Output of a DFT surrogate (not simulated directly)

crystal, symmetry, case, method, remark, result
Na2Cr2O7·2H2O, "P21, #4", -, ML-HSE06, -, estimated energy band gap 4.30 eV
La2Ni4SnGe4Te(120) slab, "I4/m, #87", -, ML-r2SCAN, -, vacuum work function 3.96 eV
Ba3Si2O7, "Fmm2, #42", "substitutional La on the Ba site (La(Ba)), in the growth that favours it most", ML-r2SCAN with HSE06 band edges, further charges may be stable, defect formation energy with EF halfway between the VBM and CBM -1.04 eV
CaGe2O5, P-1, -, ML-r2SCAN, -, direction-averaged coefficient of linear thermal expansion (CLTE) at 300 K 8.0 ppm/K
glassy (B2O3)0.73(Ta2O5)0.27, -, -, ML-r2SCAN+rVV10, a learned potential made the glass, mass density (ρ) 3.97 g/cm³
KHoP4O12(110) slab, "C2/c, #15", -, ML-r2SCAN, -, surface energy per unit area 0.56 J/m2
LiNiGa5, "I-4, #82", -, ML-PBEsol+SOC, -, electron-phonon resistivity at 300 K 26.1 μΩ cm
Hg3CaBr8, "R-3m, #166", -, ML-r2SCAN+rVV10, -, estimated energy band gap 2.14 eV
AlB2-type YSi2(10-11)/tetragonal AgIn5Se8(001), -, -, ML-r2SCAN+rVV10, this method failed a lab check, interface separation energy 0.61 J/m2
C16H15BrN2S2, P-1, -, ML-r2SCAN+rVV10, -, ΔEf 0.00 eV/atom
SrSn0.75Ge0.25O3/CaSnO3 interface (substrate: La0.5Bi0.5Al0.25Sc0.75O3(001)), -, -, an ML model of a dielectric-dependent hybrid+SOC, this method failed a lab check, valence band offset (SrSn0.75Ge0.25O3 relative to CaSnO3) 0.25 eV
RhGeY, "Imm2, #44", -, ML-HSE06, -, estimated energy band gap 0.00 eV
RbZnAs, "P4/nmm, #129", -, ML-r2SCAN, -, conduction-band effective mass 0.189 mₑ
ScAl4Ni2SnPt2(112) slab, "P4mm, #99", -, ML-r2SCAN, -, vacuum work function 4.40 eV
Fe(110) bonded to CaO(110), -, -, ML-r2SCAN+rVV10 with HSE06 band edges, -, electron injection barrier 1.79 eV
Ca5Si9Ge2As18, "Imm2, #44", "Ca vacancy hopping, ion charge: 2, path: the easiest", ML-r2SCAN+rVV10 on a learned potential's paths, -, diffusion energy barrier 0.98 eV
SrSc2Se4(001) slab, "Pnma, #62", from the bulk band edges, ML-HSE06, -, ionization potential (IP) 5.75 eV
LaBi7S12, "P21/m, #11", -, ML-r2SCAN+rVV10, -, hole mass 1.19 mₑ
amorphous Ge17Si9Te57Se17, -, -, ML-HSE06, a learned potential made the glass, estimated gap without tail states 1.50 eV
amorphous SiO2/HfO2 with an oxide layer of 75% Zr and 25% Li, -, -, ML-r2SCAN, a learned potential made the glass; this method failed a lab check; the HfO2 is largely crystalline, change in threshold voltage -0.362 V
TaZn2RhAu5, "P4/m, #83", -, ML-r2SCAN, -, estimated energy band gap 0.00 eV
"glassy In2O3–SnO2–Ga2O3 (32.1 mol% In2O3, 47.3 mol% SnO2, 20.6 mol% Ga2O3)", -, -, ML-r2SCAN+rVV10, a learned potential made the glass, formation energy per atom -1.83 eV/atom
RbZr2N3, "P-3m1, #164", -, ML-r2SCAN, -, ΔEf -1.50 eV/atom
Pt impurity in W at T = 400 K, -, -, ML-r2SCAN, -, GB segregation free energy -1.75 eV